Machine-learning estimates, not calculations

According to surrogate r2SCAN+rVV10, a BaF2(111) (Fm-3m)/MgTiO3(0001) (R-3) junction has a work of separation per unit area of 0.8 J/m².

At the surrogate r2SCAN+rVV10 level, Pm-3m LiTl(110) on F-43m GaAs(100) (remark: this method failed a lab check: work of separation) shows a work of separation per unit area of 1 J/m².

According to surrogate r2SCAN+rVV10, a Mn2Au(001) (I4/mmm)/NbGa3(112) (I4/mmm) junction has a work of separation per unit area of 2.9 J/m².

According to surrogate r2SCAN+rVV10, Pm-3m LaPb3(110) on Im-3m Cr(110) has a work of separation per unit area of 2.1 J/m².

According to surrogate r2SCAN+rVV10, a CuAlTe2(110) (I-42d)/BaMgF4(010) (Cmc21) junction has a work of separation per unit area of 0.5 J/m².

According to surrogate r2SCAN+rVV10, a MoO2(100) (P42/mnm)/ZrAl3(001) (I4/mmm) junction has a work of separation per unit area of 2.4 J/m².

According to surrogate r2SCAN+rVV10, a V2AlC(0001) (P63/mmc)/Hf3Si2(100) (P4/mbm) junction has a work of separation per unit area of 4.2 J/m².

At the surrogate r2SCAN+rVV10 level, I41md TaP(103) on C2/m In2Si2O7(110) (remark: this method failed a lab check: work of separation) shows a work of separation per unit area of 1.3 J/m².

At the surrogate r2SCAN+rVV10 level, a BaSrTi2O6(100) (I4mm) [perovskite (110)]/GdScO3(001) (Pnma) junction shows a work of separation per unit area of 2.9 J/m².

At the surrogate r2SCAN+rVV10 level, a CaMg2Bi2(0001) (P-3m1)/Ca4As2O(101) (I4/mmm) junction shows a work of separation per unit area of 1.2 J/m².

According to surrogate r2SCAN+rVV10, Pnma MoGe2(001) on 6H SiC(0001)B (remark: this method failed a lab check: work of separation) has a work of separation per unit area of 3.5 J/m².

At the surrogate r2SCAN+rVV10 level, C2/m NbAs2(001) on Im-3m Cs(100) shows a work of separation per unit area of 1.1 J/m².

At the surrogate r2SCAN+rVV10 level, Pnma ZrPtGe(001) on P21/m PbTi3O7(001) (remark: this method failed a lab check: work of separation) shows a work of separation per unit area of 2.1 J/m².

According to surrogate r2SCAN+rVV10, P42/m PdS(001) on Fm-3m NaI(100) has a work of separation per unit area of 0.4 J/m².

At the surrogate r2SCAN+rVV10 level, a Bi(0001) (R-3m)/YRh2(100) (Fd-3m) junction shows a work of separation per unit area of 2 J/m².

According to surrogate r2SCAN+rVV10, a Cu(100) (Fm-3m)/RbCl(100) (Fm-3m) junction (remark: this method failed a lab check: work of separation) has a work of separation per unit area of 0.4 J/m².

At the surrogate r2SCAN+rVV10 level, a V(100) (Im-3m)/TiO(201) (C2/m) junction shows a work of separation per unit area of 3.6 J/m².

According to surrogate r2SCAN+rVV10, a RuO2(110) (P42/mnm)/Na3Sb(0001) (P63/mmc) junction (remark: this method failed a lab check: work of separation) has a work of separation per unit area of 1.4 J/m².

According to surrogate r2SCAN+rVV10, a Mg2GeO4(110) (Fd-3m)/Ag2SiO3(001) (P212121) junction has a work of separation per unit area of 1.3 J/m².

At the surrogate r2SCAN+rVV10 level, a CuTe(001) (Pmmn)/WC(11-20) (P-6m2) junction shows a work of separation per unit area of 1.2 J/m².

At the surrogate r2SCAN+rVV10 level, a LaPt2(110) (Fd-3m)/BaMoO3(110) (Pm-3m) junction shows a work of separation per unit area of 1.9 J/m².

According to surrogate r2SCAN+rVV10, I41/amd Sn(100) on Pm-3m TlBr(110) (remark: this method failed a lab check: work of separation) has a work of separation per unit area of 0.4 J/m².

At the surrogate r2SCAN+rVV10 level, an Ag(100) (Fm-3m)/CsGeI3(11-20) (R3m) junction (remark: this method failed a lab check: work of separation) shows a work of separation per unit area of 0.5 J/m².

According to surrogate r2SCAN+rVV10, Cmcm CrB(111) on Fm-3m Ni(111) has a work of separation per unit area of 4.5 J/m².